# Properties predicted by machine learning

[ML-r2SCAN+rVV10] orthorhombic YSi(010)/BeI2(0001) (R-3m) (remark: this method failed a lab check): separation work = 0.4 J m⁻²
[ML-r2SCAN+rVV10] rock-salt KF(100)/trigonal CaMg2Bi2(10-11) (remark: this method failed a lab check): separation work = 0.5 J m⁻²
[ML-r2SCAN+rVV10] AlB2-type YSi2(10-11)/tetragonal BaHfN2(001) (remark: this method failed a lab check): separation work = 0.7 J m⁻²
[ML-r2SCAN+rVV10] SiO2(101) (I-42d)/orthorhombic Cs2P3(001) (remark: this method failed a lab check): separation work = 0.8 J m⁻²
[ML-r2SCAN+rVV10] cubic MgAu(100)/orthorhombic NiGe(001), fit 3 (remark: this method failed a lab check): separation work = 2.2 J m⁻²
[ML-r2SCAN+rVV10] hexagonal Zr(0001)/monoclinic Ta2Se3(10-1) (remark: this method failed a lab check): separation work = 2.2 J m⁻²
[ML-r2SCAN+rVV10] fluorite-type NiSi2(110)/rhombohedral Al2O3(0001) (remark: this method failed a lab check): separation work = 0.8 J m⁻²
[ML-r2SCAN+rVV10] cubic K2Se(111)/cubic Y2O3(110) (remark: this method failed a lab check): separation work = 0.6 J m⁻²
[ML-r2SCAN+rVV10] orthorhombic PtSi(101)/monoclinic MoO2(010), fit 4 (remark: this method failed a lab check): separation work = 1.5 J m⁻²
[ML-r2SCAN+rVV10] hexagonal HfB2(0001)/rhombohedral RbLaO2(10-14) (remark: this method failed a lab check): separation work = 1.6 J m⁻²
[ML-r2SCAN+rVV10] δ-NbN(100)/cubic ZnGa2O4(100) (remark: this method failed a lab check): separation work = 2.4 J m⁻²
[ML-r2SCAN+rVV10] cubic BaS(100)/rhombohedral AlF3(0001) (remark: this method failed a lab check): separation work = 0.6 J m⁻²
[ML-r2SCAN+rVV10] orthorhombic NiGe(101)/rhombohedral Sb2Te3(0001) (remark: this method failed a lab check): separation work = 1.0 J m⁻²
[ML-r2SCAN+rVV10] R-3 CaPdF6(01-12) on Pnma Ca2SiO4(110), fit 2 (remark: this method failed a lab check): separation work = 1.1 J m⁻²
[ML-r2SCAN+rVV10] C2/c VS4(11-1) on Fm-3m MgO(100) (remark: this method failed a lab check): separation work = 0.3 J m⁻²
[ML-r2SCAN+rVV10] cubic Mo3Ge(100)/SiC(110) (F-43m) (remark: this method failed a lab check): separation work = 3.6 J m⁻²
[ML-r2SCAN+rVV10] marcasite-type NiSb2(010)/tetragonal Zr3GeO8(001) (remark: this method failed a lab check): separation work = 0.4 J m⁻²
[ML-r2SCAN+rVV10] hexagonal BN(0001)/kagome CoSn(10-10) (remark: this method failed a lab check): separation work = 0.4 J m⁻²
[ML-r2SCAN+rVV10] Pm-3m HfIr3(110) on Fm-3m Tl2PtCl6(110), fit 2 (remark: this method failed a lab check): separation work = 1.7 J m⁻²
[ML-r2SCAN+rVV10] cubic LaH2(111)/cubic Nb3Ge(111), fit 2 (remark: this method failed a lab check): separation work = 2.1 J m⁻²
[ML-r2SCAN+rVV10] Pbam Ru5Si3(010) on Pm-3m SrTiO3(100) (remark: this method failed a lab check): separation work = 1.8 J m⁻²
[ML-r2SCAN+rVV10] tetragonal Ti5Si4(100)/hexagonal MoSe2(0001) (remark: this method failed a lab check): separation work = 1.1 J m⁻²
[ML-r2SCAN+rVV10] F-43m InAs(110) on P-3m1 SrMg2Bi2(0001) (remark: this method failed a lab check): separation work = 0.7 J m⁻²
[ML-r2SCAN+rVV10] orthorhombic BaTiO3(100)/PbFCl-type NdSF(001) (remark: this method failed a lab check): separation work = 0.9 J m⁻²
[ML-r2SCAN+rVV10] tetragonal Ni2B(110)/hexagonal NbAu2(11-20) (remark: this method failed a lab check): separation work = 4.1 J m⁻²
[ML-r2SCAN+rVV10] orthorhombic W2C(111)/cubic BaF2(111) (remark: this method failed a lab check): separation work = 1.1 J m⁻²
[ML-r2SCAN+rVV10] fcc Cu(100)/orthorhombic LaAsTe(100) (remark: this method failed a lab check): separation work = 1.2 J m⁻²
[ML-r2SCAN+rVV10] InSe(0001) (P-6m2)/fcc Ag(100) (remark: this method failed a lab check): separation work = 0.7 J m⁻²
[ML-r2SCAN+rVV10] R3m InSe(0001) on P63mc GaN(10-10) (remark: this method failed a lab check): separation work = 0.4 J m⁻²
[ML-r2SCAN+rVV10] α-Ti2Se(010)/tetragonal KrF2(112) (remark: this method failed a lab check): separation work = 5.9 J m⁻²
[ML-r2SCAN+rVV10] Im-3m Ta(110) on P-3m1 SrMg2Bi2(10-11) (remark: this method failed a lab check): separation work = 1.6 J m⁻²
[ML-r2SCAN+rVV10] cubic Na2S(111)/perovskite YScO3(001), fit 2 (remark: this method failed a lab check): separation work = 0.6 J m⁻²